Estimates for ideal, clean interfaces

Task: estimate the ML-predicted r2SCAN+rVV10 result for orthorhombic Nb₂C (100) on top of hexagonal WB₂ (0001).
Answer: work of separation 4.61 J m-2

Task: estimate the ML-predicted r2SCAN+rVV10 result for hcp Os (10-10) on top of orthorhombic In₄Se₃ (010) (remark: this method failed a lab check: work of separation).
Answer: work of separation 1.62 J m-2